These notes report only estimates from a machine-learned model of what the named methods would give, not calculations or measurements. Some random noise has been added.

For a system consisting of the C_Be–C_O center in wurtzite BeO, the surrogate DFT-HSE06 association energy for neutral pair from neutral constituents (energy cost of separating the pair) is 6.3 eV.
The surrogate DFT-HSE06 complex binding energy (neutral pair from neutral constituents, energy released on pairing) for interstitial Ni next to interstitial Ti in diamond-cubic Ge (Fd-3m) is 1.2 eV.
For a pair made of a substitutional carbon impurity at the titanium site and the oxygen vacancy in rutile O2Ti (P4_2/mnm), the surrogate DFT-HSE06 binding energy (positive if they attract) (between neutral defects) is about 0.6 eV.
In the surrogate DFT-HSE06 description of the vacancy-dopant cluster S2V in diamond cubic Si (Fd-3m) with one sodium atom in an interstitial position attached, the neutral-interstitial binding energy is about 2.5 eV.
For reference, the surrogate DFT-HSE06 total neutral-cluster binding energy for a vacancy whose nearest neighbours include one C and one Si in α-Ge is about 0.1 eV.
Density functional theory with surrogate r2SCAN+rVV10 puts the film-substrate work of separation (including relaxation, with the impurity remaining on the surface where it is more stable) for the Rh(111)/LiF(001) (rock salt type) interface with carbon at an areal density of 8.1 nm^-2 (remark: this method failed a lab check: a work of adhesion's change between two substrates) at 0.3 J/m².
Surrogate DFT-HSE06 puts the binding energy of the complex for neutral pair from neutral constituents (positive = bound) for the Ga-Zr pair (Ga(Si)–Zr(i)) in silicon at 1.70 eV.
The surrogate DFT-r2SCAN result for the best-site segregation energy of the Co_i defect at the interface of RhSi on SiGe(100) (remark: an idealized interface) is -1.9 eV.
